Machine-learning estimates, not calculations

compound & symmetry & system & theory & result \\
\hline
silicon-I & - & complex formed by Zn on a lattice site and the Mn interstitial & ML-predicted DFT-HSE06 & E$_{b}$ for (Zn$_{Si}$–Mn$_{i}$) (q = -1) from Zn$_{Si}$ (q = -2) + Mn$_{i}$ (q = +1) (energy released on pairing) 1.5 eV \\
alpha-quartz silicon dioxide & - & complex formed by a substitutional C impurity at the O site and a substitutional Ca impurity at the Si site & estimated DFT-HSE06 & E$_{b}$ for (C$_{O}$–Ca$_{Si}$) (q = -4) from C$_{O}$ (q = -2) + Ca$_{Si}$ (q = -2) (energy released on pairing) -2.77 eV \\
ordered Hf$_{0.5}$Zr$_{0.5}$O$_{2}$ & Pc, monoclinic & complex formed by a substitutional Y impurity at the Zr site and the Na interstitial, chemically ordered alloy & surrogate DFT-HSE06 & E$_{b}$ for (Y$_{Zr}$–Na$_{i}$) (q = -2) from Y$_{Zr}$ (q = -1) + Na$_{i}$ (q = -1) (energy released on pairing) 0.1 eV \\
4H-silicon carbide & - & complex formed by a substitutional Sb impurity at the Si site and a substitutional Ti impurity at the Si site & ML-estimated DFT-HSE06 & E$_{b}$ for neutral defects (energy released on pairing) 0.61 eV \\
theta-aluminium oxide & - & complex formed by a substitutional Ta impurity at the Al site and the F interstitial & surrogate DFT-HSE06 & E$_{b}$ for (Ta$_{Al}$–F$_{i}$) (q = +2) from Ta$_{Al}$ (q = +2) + F$_{i}$ (q = 0) (energy released on pairing) 0.24 eV \\
hexagonal lanthanum(III) oxide & - & complex formed by a substitutional Li impurity at the La site and a substitutional Y impurity at the La site & surrogate DFT-HSE06 & E$_{b}$ for (Li$_{La}$–Y$_{La}$) (q = -2) from Li$_{La}$ (q = -2) + Y$_{La}$ (q = 0) (energy released on pairing) 0.15 eV \\
monoclinic ZrO2 & P21/c & Be on Zr's site next to P on O's site & ML-DFT-HSE06 & E$_{b}$ for (Be$_{Zr}$–P$_{O}$) (q = -3) from Be$_{Zr}$ (q = -2) + P$_{O}$ (q = -1) (energy released on pairing) 0.42 eV \\
2H-tungsten diselenide & - & complex formed by a substitutional Ga impurity at the Se site and a substitutional P impurity at the Se site & surrogate DFT-HSE06 & E$_{b}$ for (Ga$_{Se}$–P$_{Se}$) (q = -1) from Ga$_{Se}$ (q = 0) + P$_{Se}$ (q = -1) (energy released on pairing) 0.26 eV \\